Estimates for ideal, clean interfaces

Formula  Functional  Remark  Result
δ-NbN(100)/anti-Ruddlesden-Popper Ca$_{4}$P$_{2}$O(001)  surrogate r2SCAN+rVV10  this method failed a lab check: work of separation  work of separation per unit area 1.1 J/m^2
Tl(0001) on YF3(001) (β-YF3 structure)  surrogate r2SCAN+rVV10  this method failed a lab check: a work of adhesion's change between two substrates  interface separation energy 0.4 J/m^2
hexagonal SrAg$_{5}$(0001)/zinc-blende BeTe(110)  surrogate r2SCAN+rVV10  this method failed a lab check: work of separation  work of separation per unit area 0.9 J/m^2
hexagonal Be(0001)/rock-salt ThP(100)  surrogate r2SCAN+rVV10  -  work of separation per unit area 1.7 J/m^2
rock-salt NdS(100)/tetragonal PbTiO$_{3}$(100)  surrogate r2SCAN+rVV10  this method failed a lab check: work of separation  work of separation per unit area 2.5 J/m^2
γ′-Cu$_{3}$Al(100)/perovskite YCrO$_{3}$(110)  surrogate r2SCAN+rVV10  this method failed a lab check: work of separation  work of separation per unit area 1.4 J/m^2
tetragonal MoO$_{2}$(100)/monoclinic TaTe$_{2}$(20$\bar{1}$)  surrogate r2SCAN+rVV10  -  work of separation per unit area 0.4 J/m^2
P6/mmm CoSn(10-10) on Im-3m W(110)  surrogate r2SCAN+rVV10  -  work of separation per unit area 4.1 J/m^2
cubic CsF(100)/cubic BP(110)  surrogate r2SCAN+rVV10  -  work of separation per unit area 0.3 J/m^2
CsCl-type NdCd(100)/tetragonal MoO$_{2}$(001)  surrogate r2SCAN+rVV10  -  work of separation per unit area 3.4 J/m^2
hexagonal Zr(10$\bar{1}$0)/orthorhombic Si$_{2}$N$_{2}$O(110)  surrogate r2SCAN+rVV10  this method failed a lab check: work of separation  work of separation per unit area 3.1 J/m^2
Pm-3m TiRu(111) on Pm-3m ScAl3(111)  surrogate r2SCAN+rVV10  -  work of separation per unit area 4 J/m^2
Ni(001)–ZrO2-terminated BaZrO$_{3}$(001) interface  surrogate r2SCAN+rVV10  this method failed a lab check: a work of adhesion's change between two substrates  interface separation energy 1.7 J/m^2
tetragonal CuAl$_{2}$(110)/hexagonal La(0001)  surrogate r2SCAN+rVV10  -  work of separation per unit area 2.6 J/m^2
P-6m2 WC(10-11) on Fm-3m Co2FeAl(111)  surrogate r2SCAN+rVV10  -  work of separation per unit area 4.6 J/m^2
TaN(10$\bar{1}$1) [P$\bar{6}$m2]/hexagonal PtSb(10$\bar{1}$0)  surrogate r2SCAN+rVV10  -  work of separation per unit area 2.7 J/m^2